Neural-network predictions (not simulated directly):

At the ML-r²SCAN with HSE06 band edges level, a Sn interstitial in BeSnAs2 (I-42d) (at the chemical potential limit most favorable to the defect) (remark: further charges may be stable) shows an energy of defect formation with the Fermi level at the gap centre of 4.31 eV.
At the ML-r²SCAN with HSE06 band edges level, a substitutional Ti impurity at the Al site in CaAlF5 (C2/c) (at the chemical potential limit most favorable to the defect) (remark: further charges may be stable) shows an energy of defect formation with the Fermi level at the gap centre of 0.22 eV.
At the ML-r²SCAN with HSE06 band edges level, a P vacancy in Al3InGa4As2P6 (P-1) (at the chemical potential limit most favorable to the defect) (remark: further charges may be stable) shows an energy of defect formation with the Fermi level at the gap centre of 2.53 eV.
At the ML model of the study of a defect (r²SCAN+rVV10, against HSE06's band edges, with one trapped carrier's self-interaction removed) level, a substitutional Na impurity at the Cd site in ordered Mg0.75Cd0.25Se (P-43m) (remark: further charges may be stable) shows an E_form (mid-gap Fermi level, growth conditions favoring the defect) of 0.65 eV.
According to ML-r²SCAN with HSE06 band edges, a substitutional vanadium impurity at the Sc site in CaSc2O4 (Cmcm) (at the chemical potential limit most favorable to the defect) (remark: further charges may be stable) has an energy of defect formation with the Fermi level at the gap centre of -0.16 eV.
According to ML-r²SCAN+rVV10 with HSE06 band edges, H at an interstitial site in CdInPSe (R3m) (at the chemical potential limit most favorable to the defect) (remark: further charges may be stable) has an energy of defect formation with the Fermi level at the gap centre of 1.20 eV.
According to ML-r²SCAN+rVV10 with HSE06 band edges, a Sn vacancy in Ti2SnO6 (C2/m) (at the chemical potential limit most favorable to the defect) (remark: further charges may be stable) has an energy of defect formation with the Fermi level at the gap centre of 4.83 eV.
At the ML-r²SCAN with HSE06 band edges level, an O interstitial in NaIrO3 (R-3) (at the chemical potential limit most favorable to the defect) (remark: further charges may be stable) shows an energy of defect formation with the Fermi level at the gap centre of 1.91 eV.
At the ML-r²SCAN with HSE06 band edges level, a Si vacancy in Sc2Si2O7 (P21/m) (at the chemical potential limit most favorable to the defect) (remark: further charges may be stable) shows an energy of defect formation with the Fermi level at the gap centre of 5.08 eV.
At the ML-r²SCAN with HSE06 band edges level, a Se vacancy in Na2HgGeSeS3 (Cm) (at the chemical potential limit most favorable to the defect) (remark: further charges may be stable) shows an energy of defect formation with the Fermi level at the gap centre of 1.20 eV.
At the ML-r²SCAN+rVV10 with HSE06 band edges level, a Se interstitial in ScBi3Se6 (P21/m) (at the chemical potential limit most favorable to the defect) (remark: further charges may be stable) shows an energy of defect formation with the Fermi level at the gap centre of 1.10 eV.
According to an ML model of the study of a defect (r²SCAN, against HSE06's band edges), H at an interstitial site in Cu2MgGeTe4 (I-4) (remark: further charges may be stable) has an E_form (mid-gap Fermi level, growth conditions favoring the defect) of 1.69 eV.
At the ML-r²SCAN with HSE06 band edges level, an As interstitial in MgAs2O5 (P-1) (at the chemical potential limit most favorable to the defect) (remark: further charges may be stable) shows an energy of defect formation with the Fermi level at the gap centre of 4.22 eV.
At the ML model of the study of a defect (r²SCAN, against HSE06's band edges, with one trapped carrier's self-interaction removed) level, F at an interstitial site in GeS2 (I-42d) (remark: further charges may be stable) shows an E_form (mid-gap Fermi level, growth conditions favoring the defect) of 1.12 eV.
According to an ML model of the study of a defect (r²SCAN+rVV10, against HSE06's band edges), H at an interstitial site in K3SnPo3 (P21/c) (remark: further charges may be stable) has an E_form (mid-gap Fermi level, growth conditions favoring the defect) of 1.57 eV.
At the ML-r²SCAN with HSE06 band edges level, a substitutional K impurity at the Ba site in BaAl4S7 (Pmn21) (at the chemical potential limit most favorable to the defect) (remark: further charges may be stable) shows an energy of defect formation with the Fermi level at the gap centre of -0.41 eV.
At the ML-r²SCAN with HSE06 band edges level, Zn on Sr's site in ZnSrSe2 (P321) (in the growth that favours it most) (remark: further charges may be stable) shows an energy of defect formation with the Fermi level at the gap centre of 1.16 eV.
At the ML model of the study of a defect (r²SCAN, against HSE06's band edges) level, interstitial N in ZrSi2O6 (C2/c) (remark: further charges may be stable) shows an E_form (mid-gap Fermi level, growth conditions favoring the defect) of 5.34 eV.
According to an ML model of the study of a defect (r²SCAN, against HSE06's band edges), a substitutional S impurity at the O site in Zn9Cd3Sb2O15 (Pmn21) (remark: further charges may be stable) has an E_form (mid-gap Fermi level, growth conditions favoring the defect) of 1.10 eV.
According to ML-r²SCAN with HSE06 band edges, a substitutional Ni impurity at the Mg site in Mg2SiS4 (Pnma) (at the chemical potential limit most favorable to the defect) (remark: further charges may be stable) has an energy of defect formation with the Fermi level at the gap centre of 0.09 eV.
According to an ML model of the study of a defect (r²SCAN+rVV10, against HSE06's band edges), a substitutional F impurity at the S site in As8S9 (P2/c) (remark: further charges may be stable) has an E_form (mid-gap Fermi level, growth conditions favoring the defect) of 1.13 eV.
At the ML-r²SCAN with HSE06 band edges level, interstitial Cr in Cs3PSe4 (Pmn21) (in the growth that favours it most) (remark: further charges may be stable) shows an energy of defect formation with the Fermi level at the gap centre of 2.17 eV.
At the ML model of the study of a defect (r²SCAN, against HSE06's band edges, with one trapped carrier's self-interaction removed) level, Hg at an interstitial site in Ba3Ca9Bi4H12 (R-3m) (remark: further charges may be stable) shows an E_form (mid-gap Fermi level, growth conditions favoring the defect) of 1.85 eV.
At the ML model of the study of a defect (r²SCAN+rVV10, against HSE06's band edges) level, a substitutional F impurity at the Te site in ordered Mg0.75Hg0.25Te (P-43m) (remark: further charges may be stable) shows an E_form (mid-gap Fermi level, growth conditions favoring the defect) of 1.69 eV.
At the ML-r²SCAN with HSE06 band edges level, a substitutional Ho impurity at the Cu site in wurtzstannite Cu2ZnSnS4 (at the chemical potential limit most favorable to the defect) (remark: further charges may be stable) shows an energy of defect formation with the Fermi level at the gap centre of 2.45 eV.
According to an ML model of the study of a defect (r²SCAN, against HSE06's band edges, with one trapped carrier's self-interaction removed), a substitutional C impurity at the N site in Zn3Ga4Al3Ge3N13 (P63) (remark: further charges may be stable) has an E_form (mid-gap Fermi level, growth conditions favoring the defect) of 2.16 eV.
According to ML-r²SCAN with HSE06 band edges, a Tc vacancy in SrTcO3 (C2/c) (at the chemical potential limit most favorable to the defect) (remark: further charges may be stable) has an energy of defect formation with the Fermi level at the gap centre of 2.17 eV.
According to ML-r²SCAN with HSE06 band edges, H at an interstitial site in GdVO3 (Pc) (at the chemical potential limit most favorable to the defect) (remark: further charges may be stable) has an energy of defect formation with the Fermi level at the gap centre of 1.37 eV.
According to ML-r²SCAN with HSE06 band edges, Ni on Sb's site in Ca2BiSbO6 (C2/m) (in the growth that favours it most) (remark: further charges may be stable) has an energy of defect formation with the Fermi level at the gap centre of 0.30 eV.
At the ML-r²SCAN with HSE06 band edges level, a substitutional Rh impurity at the Al site in Al2CS (P-4m2) (at the chemical potential limit most favorable to the defect) (remark: further charges may be stable) shows an energy of defect formation with the Fermi level at the gap centre of 3.42 eV.
According to ML-r²SCAN with HSE06 band edges, an O vacancy in PbGeO3 (Pnma) (at the chemical potential limit most favorable to the defect) (remark: further charges may be stable) has an energy of defect formation with the Fermi level at the gap centre of 0.36 eV.
According to ML-r²SCAN with HSE06 band edges, Al on Ti's site in TiO2 (Pbca) (in the growth that favours it most) (remark: further charges may be stable) has an energy of defect formation with the Fermi level at the gap centre of 0.52 eV.